We used a machine-learned model to estimate what the named method would give for every value below; these are not calculations or measurements. Some random noise has been added.

ML-predicted HSE06 puts the binding energy (positive if they attract) (between neutral defects) for the tellurium-hydrogen pair (Te(Ge)–H(i)) in diamond-cubic germanium (Fd-3m, No. 227) at about 1.1 eV.
For the Au (111)/Ti-terminated TiB<sub>2</sub> (0001) boundary decorated with 9.0e14 atoms/cm² of silicon (remark: this method has passed no lab check, and failed one on pairs that react), the relaxed work of separation at the ML-predicted r2SCAN+rVV10 level of theory is about 3.1 J m⁻².
For Ag (001) on HfGeO<sub>4</sub> (001) with 1.23 ML of chlorine trapped beneath the film (remark: this method failed a lab check: a work of adhesion's change between two substrates), the film-substrate work of separation (including relaxation, with the impurity remaining on the surface where it is more stable) expected from ML-predicted r2SCAN+rVV10 is 0.4 J m⁻².
Checked the ML-predicted HSE06 binding energy of the complex for neutral pair from neutral constituents (positive if bound) for tellurium incorporated on the selenium sublattice neighboring hafnium in an interstitial position in zinc blende ZnSe (F-43m, cubic) and got about 0.69 eV.
Checked the ML-predicted r2SCAN+rVV10 relaxed work of separation (impurity left on the energetically preferred surface) for an interface holding 9.9e14 chlorine atoms per square centimetre between Pb (001) and TaSi<sub>2</sub> (10-11) (remark: this method has passed no lab check, and failed one on pairs that react) and got 0.63 J m⁻².
